Mo2CuScSe3O12 (C2/m) | ML-r²SCAN | formation energy per atom: -1.61 eV/atom
Bi2Ni4Li(10-10) surface (P3) | ML-RPBE | energy of carbon adsorption with the revised Perdew–Burke–Ernzerhof (RPBE) functional: 2.55 eV
VTi9B2Sb6(2-1-12) surface (P312) | ML-r²SCAN | work function φ: 4.26 eV
largely disordered BaNi gate on a-Al2O3 | ML-r²SCAN (remark: a learned potential made the glass; this method failed a lab check) | effective work function (EWF): 3.12 eV
ZnMg2Tl2Se4 (Ibam) | ML-r²SCAN+rVV10 | formation energy per atom: -0.94 eV/atom
AlPdSc (P-62m), V_Al^{×} center, in the aluminum-rich limit | ML-r²SCAN | defect formation energy: 2.05 eV
ScSe3 (Pmmn), (010) surface | ML-RPBE | energy of oxygen adsorption with the revised Perdew–Burke–Ernzerhof (RPBE) functional: 1.63 eV
Zn2V6Ta6Mg4C9(001) surface (C2/m) | an ML model of the study of adsorption in HSE06 (starting from r²SCAN's structures) | energy of adsorption of H2O from the Heyd–Scuseria–Ernzerhof (HSE06) functional: -0.69 eV
PbCeS4 (Pbam) | ML-HSE | estimated band-gap energy: 1.04 eV
PdTe2/ML PtSe2 junction | ML-r²SCAN+rVV10 | unrelaxed work of adhesion: 0.31 J/m²
glassy Ta0.6Ti0.24Na0.16O2.06 | ML-r²SCAN+rVV10 (remark: a learned potential made the glass) | per-atom formation energy: -3.03 eV/atom
Ti3BBi (Cmcm) | ML-r²SCAN | G-modulus: 70 GPa
ScRbAs2Se6S (C2) | ML-r²SCAN+rVV10 | electron band mass: 0.60 mₑ
Pd2TeSe6 (C2/m) | ML-HSE | estimated band-gap energy: 0.00 eV
SiTeI2 (Pna21) | ML-r²SCAN | bulk modulus B_0: 8.0 GPa
AlAs0.4375P0.5625/Al0.5625Ga0.4375As on AlAs0.5P0.5(001) | ML-HSE06+SOC (remark: this method failed a lab check) | valence band offset of AlAs0.4375P0.5625 with respect to Al0.5625Ga0.4375As: -0.60 eV
Cr2SrLi2Se5(01-1) surface (P1) | ML-r²SCAN+rVV10 | ionization energy: 4.78 eV
ZrVSi on BP(001) | ML-r²SCAN | areal energy density of the interface: 0.85 J/m²
amorphous Si54La36Ba10 oxide | ML-r²SCAN+rVV10 (remark: a learned potential made the glass) | Young's modulus of elasticity: 69 GPa
half-Heusler BiNiTb(110) surface | ML-r²SCAN (remark: 4f levels left out) | ionization energy: 3.63 eV
monoclinic Ti2La2O7, C_O center | ML-r²SCAN+rVV10 with HSE06 band edges (remark: further charges may be stable) | (+/0) level relative to the valence band maximum: 3.12 eV
VAsO4 (Pbcn) | ML-r²SCAN | high-frequency dielectric constant ε_∞ (r2SCAN): 4.42
MgTiO3(0001) on top of InGaZnO4(11-20) | ML-r²SCAN+rVV10 with HSE06 band edges | valence band offset of MgTiO3 with respect to InGaZnO4: -0.82 eV
64SrO·36TeO2 glass | ML-r²SCAN+rVV10 (remark: a learned potential made the glass) | per-atom formation energy: -2.36 eV/atom
SnBiSe (P3m1) | ML-r²SCAN+rVV10 | bulk modulus B_0: 38.6 GPa
Bi on InAs(110) | ML-r²SCAN with HSE06 band edges (remark: this method failed a lab check) | Schottky barrier height for electrons: -0.30 eV
LaGeNbO6 (P-31c), at a temperature of 300 K | ML-r²SCAN | isotopically pure lattice thermal conductivity: 3.7 W/(m K)
Ni3Sc gate on a-ZrO2, with 7 interfacial O atoms per nm² | ML-r²SCAN (remark: a learned potential made the glass; this method failed a lab check) | effective work function (EWF): 4.23 eV
Pd(111)/ML WSi2N4 junction | ML-r²SCAN+rVV10 with HSE06 band edges (remark: this method failed a lab check) | Schottky barrier height for electrons: 1.34 eV
glassy Zn0.8W0.12Ga0.08O1.28 | ML-r²SCAN+rVV10 (remark: a learned potential made the glass) | per-atom formation energy: -1.74 eV/atom
Ti15ThPb8Ba8O48(010) surface (Imm2) | ML-r²SCAN | surface energy σ: 0.97 J/m²
amorphous Si76Sr24 oxynitride with 17% N | ML-r²SCAN (remark: a learned potential made the glass) | estimated band gap (tail states included): 3.60 eV